A fitted model's guesses for possibly hypothetical materials.

formula & symmetry & system & theory & E_f [eV] \\
\hline
Ni13Pt2SiZr4 & P4/m, no. 83 & neutral vacancy on the Zr sublattice, Zr-rich & ML-DFT (r2SCAN) & 4.24 \\
Ca3Mg3O12Te2 & Ia-3d, no. 230 & neutral vacancy on the Ca sublattice, Ca-rich & ML-DFT (r2SCAN) & 11.16 \\
C14H9ClN4O2 & P2_1, no. 4 & neutral vacancy on the H sublattice, H-rich & ML-r2SCAN+rVV10 & 1.82 \\
KNTeZr & P4/nmm, no. 129 & neutral vacancy on the Zr sublattice, Zr-rich & ML-DFT (r2SCAN) & 7.30 \\
B4Ba2O11Sc2 & C2/c, no. 15 & neutral vacancy on the O sublattice, O-rich & ML-DFT (r2SCAN) & 6.08 \\
CCr2Ge & P6_3/mmc, no. 194 & neutral vacancy on the Cr sublattice, Cr-rich & ML-DFT (r2SCAN) & 1.64 \\
Ba3CaMnO21V6 & Pbam, no. 55 & neutral vacancy on the Ba sublattice, Ba-rich & ML-DFT (r2SCAN) & 10.91 \\
Co4O8Sr & R-3m, no. 166 & neutral vacancy on the O sublattice, O-rich & ML-r2SCAN+U & 2.19 \\
LuO3Sb & Pnma, no. 62 & neutral vacancy on the Lu sublattice, Lu-rich & ML-DFT (r2SCAN) & 10.43 \\
Lu12O20Ru & I23, no. 197 & neutral vacancy on the Ru sublattice, Ru-rich & ML-DFT (r2SCAN) & 3.54 \\
CaEu2NbO6 & P21/c & neutral O vacancy, O-rich & ML-DFT (r2SCAN) & 5.51 \\
Ga2Mg3 & Immm, no. 71 & neutral vacancy on the Ga sublattice, Ga-rich & ML-DFT (r2SCAN) & 0.79 \\